* orthorhombic MoNTa2 (#31), (010) surface plane: ML-r²SCAN WF 4.17 eV
* hexagonal CrHf6Rh6Sn2 (#190), (10-10) surface plane: ML-r²SCAN WF 4.14 eV
* tetragonal Ca2P3Pt2Rh2 (#119), (100) surface plane: ML-r²SCAN WF 4.11 eV
* Pr4SmO4 (C2/m), (201) surface: ML-r²SCAN WF 2.71 eV